Surrogate-model predictions

## Rh (111) grown on bcc W (110)
ML-predicted r²SCAN+rVV10 results
work of separation per unit area: 5.88 J m-2

## TbN (100) grown on BAs (100)
ML-predicted r²SCAN+rVV10 results
work of separation per unit area: 2.5 J m-2

## Pt (110) grown on InGaZnO4 (11-20)
ML-predicted r²SCAN+rVV10 results
remark: this method failed a lab check: work of separation
work of separation per unit area: 2.08 J m-2

## F-43m BAs(110) on P-3m1 Nd2O3(0001)
ML-predicted r²SCAN+rVV10 results
work of separation per unit area: 1.18 J m-2

## Cr3C2 (001) grown on CoAl (110)
ML-predicted r²SCAN+rVV10 results
work of separation per unit area: 4.24 J m-2

## Cs (100) grown on Ti3AlC (100)
ML-predicted r²SCAN+rVV10 results
work of separation per unit area: 0.63 J m-2

## P63/mmc Zn(0001) on R-3m KPrTe2(10-14)
ML-predicted r²SCAN+rVV10 results
remark: this method failed a lab check: work of separation
work of separation per unit area: 0.6 J m-2

## ε-GaSe (0001) grown on NaF (100)
ML-predicted r²SCAN+rVV10 results
work of separation per unit area: 0.24 J m-2

## Bi2O2S (021) grown on PbSe (111)
ML-predicted r²SCAN+rVV10 results
work of separation per unit area: 0.38 J m-2

## Ir3Ge7 (100) grown on WC (10-10)
ML-predicted r²SCAN+rVV10 results
work of separation per unit area: 2.94 J m-2

## CdCN2 (11-20) grown on MgTe2O5 (010)
ML-predicted r²SCAN+rVV10 results
work of separation per unit area: 0.87 J m-2

## cubic CuI (100) grown on Xe (110)
ML-predicted r²SCAN+rVV10 results
work of separation per unit area: 0.14 J m-2

## I4/mmm NbPd3(001) on P4/nmm LaCuOSe(101)
ML-predicted r²SCAN+rVV10 results
remark: this method failed a lab check: work of separation
work of separation per unit area: 2.33 J m-2

## TiRe (110) grown on monoclinic Ga2O3 (100)
ML-predicted r²SCAN+rVV10 results
remark: this method failed a lab check: work of separation
work of separation per unit area: 1.56 J m-2

## MoGe2 (001) grown on CaMg2Bi2 (0001)
ML-predicted r²SCAN+rVV10 results
remark: this method failed a lab check: work of separation
work of separation per unit area: 1.54 J m-2

## Pd3S (001) grown on cubic GaN (110)
ML-predicted r²SCAN+rVV10 results
remark: this method failed a lab check: work of separation
work of separation per unit area: 1.94 J m-2